{"formula": "amorphous La0.7In0.3O1.5/gallium nitride heterojunction", "xc": "ML-r2SCAN with hybrid band edges", "remark": "a learned potential made the glass; this method failed a lab check", "electron barrier [eV]": 0.48}
{"formula": "Hf3N20Sn2W10", "sg": "Pbcn, No. 60", "xc": "ML-DD-RSH-CAM with spin-orbit coupling", "estimated band gap [eV]": 1.00}
{"formula": "Ca2ScMgO", "sg": "P4/mmm", "xc": "ML-hybrid DFT (HSE06)", "estimated band gap [eV]": 0.00}
{"formula": "Al0.6875Ga0.3125P/In0.1875Al0.1875Ga0.625As on InP(001)", "xc": "ML-HSE06 + spin-orbit coupling", "remark": "this method failed a lab check", "electron barrier from the first layer into the second [eV]": -0.03}
{"formula": "a-SiO2/(La,Lu)O_x/a-HfO2 (La:Lu = 75:25 in the interlayer)", "xc": "ML-DFT (r2SCAN)", "remark": "a learned potential made the glass; this method failed a lab check; the HfO2 is largely crystalline", "threshold shift [V]": -0.544}
{"formula": "1L-MoSi2N4 supported on iridium ditelluride", "xc": "ML-r2SCAN+rVV10", "unrelaxed work of separation [J/m²]": 0.29}
{"formula": "MgMnO3", "sg": "C2/m, No. 12", "xc": "ML-hybrid DFT (HSE06)", "estimated band gap [eV]": 3.62}
{"formula": "palladium sulfide (101)/Ca4Sb2O(001)", "xc": "ML-r2SCAN+rVV10", "remark": "this method failed a lab check", "work of separation [J/m²]": 1.24}
{"formula": "PrNbO4", "sg": "I41/a", "xc": "ML-DFT (r2SCAN)", "remark": "4f levels left out", "estimated band gap [eV]": 4.67}
{"formula": "La3MnO7", "sg": "Ama2, No. 40", "xc": "ML-hybrid DFT (HSE06)", "electronic permittivity": 4.67}
{"formula": "yttrium indium oxide/lanthanum scandate on BaSn0.5Ge0.5O3(001)", "xc": "an ML model of a dielectric-dependent hybrid + spin-orbit coupling", "remark": "this method failed a lab check", "electron barrier from the first layer into the second [eV]": 1.27}
{"formula": "Mn2P6RaZn6", "sg": "I4/mcm, No. 140", "xc": "ML-r2SCAN+rVV10", "estimated band gap [eV]": 0.31}
{"formula": "Na2ZnAsH", "sg": "P21/m", "xc": "ML-DFT (r2SCAN)", "formation energy [eV per atom]": -0.45}
{"formula": "NaZnGa7Bi11", "sg": "I-4m2", "xc": "ML-r2SCAN+rVV10, quasi-harmonic to first order", "mean linear thermal expansion at 300 K by r2SCAN [10⁻⁶/K]": 14.1}
{"formula": "film of Ni3Sn4(100) on neodymium aluminate (11-20)", "xc": "ML-r2SCAN+rVV10 with HSE06 band edges", "remark": "this method failed a lab check; 4f levels left out", "electron barrier [eV]": 1.84}
{"formula": "Zn5Si3Sn2P10", "sg": "Cmc21", "case": "temperature: 300", "xc": "ML-DFT (r2SCAN)", "mean lattice thermal conductivity with one isotope of each element at 300 K by the Boltzmann equation in r2SCAN [W/(m K)]": 21.3}